Calculated results with some random noise added

At the approximate hybrid DFT (HSE06) level, the complex formed by Y substituting for Hf and Zr substituting for Hf in monoclinic hafnium dioxide shows a (+1/0) thermodynamic transition level above the valence band edge of 0.02 eV.
According to approximate hybrid DFT (HSE06), the complex formed by Ca substituting for Zr and Ti substituting for Zr in m-zirconium oxide (remark: the host may rearrange around Ca_Zr–Ti_Zr(+1); a lower state of Ca_Zr–Ti_Zr(+1) may be missing; the host may rearrange around Ca_Zr–Ti_Zr(0)) has a (+1/0) thermodynamic transition level above the valence band edge of 0.85 eV.
At the approximate hybrid DFT (HSE06) level, the complex formed by Ga substituting for Sn and a vacant O site in rutile stannic oxide shows a binding energy for Ga_Sn^0 + Va_O^+2 → (Ga_Sn–Va_O)^+2 (> 0 is attractive) of 0.49 eV.
According to approximate hybrid DFT (HSE06), As on Si's site next to B on Si's site in α-quartz SiO2 (P3221) has a binding energy for As_Si^+1 + B_Si^-1 → (As_Si–B_Si)^0 (> 0 is attractive) of 1.36 eV.